Estimates for ideal, clean interfaces

estimated r²SCAN+rVV10 gives Sr(001) on HfGeO4(112) (scheelite structure) (remark: this method failed a lab check: a work of adhesion's change between two substrates) a work of separation of 2.4 J/m².